Ga2Ni2ScY (space group P-3m1); ML-r²SCAN; fraction of incident sunlight absorbed by an opaque specimen: 40.7 %
La3AsNS (space group P21/m); ML-r2SCAN+rVV10; fraction of incident sunlight absorbed by an opaque specimen: 72.3 %
RuLa2 (space group P42/mnm); ML-r²SCAN; fraction of incident sunlight absorbed by an opaque specimen: 43.0 %
V13Tm4C4 (space group Cmmm); ML-r²SCAN; fraction of incident sunlight absorbed by an opaque specimen: 43.4 %
Nb13Hf3 (space group Amm2); ML-r²SCAN; fraction of incident sunlight absorbed by an opaque specimen: 30.1 %
Au2IrCaSr3Na2 (space group C2/m); ML-r²SCAN; fraction of incident sunlight absorbed by an opaque specimen: 42.6 %
In9La2N6 (space group P6/mmm); ML-r²SCAN; fraction of incident sunlight absorbed by an opaque specimen: 57.5 %
Au6PbSn3Ag5Se15 (space group I222); ML-r2SCAN+rVV10; fraction of incident sunlight absorbed by an opaque specimen: 67.8 %